Machine-learning estimates for real and hypothetical materials (not first-principles results)

Formula, Space group, System, Method, Remark, Result
YWBiO6, "P2/c, No. 13", -, ML-DFT-r2SCAN, -, estimated energy band gap 2.74 eV
TlGaSe2, "P41212, No. 92", (102) facet, ML-r²SCAN+rVV10, -, VBM depth below vacuum 5.39 eV
In3AlO6, R-3, Mg on In's site, ML-r²SCAN with HSE06 band edges, further charges may be stable, (0/-1) thermodynamic transition level above the valence band edge 1.08 eV
CaY3Al12Ga3Ag7, "P4/mmm, No. 123", -, ML-DFT-r2SCAN, -, G-modulus 46.1 GPa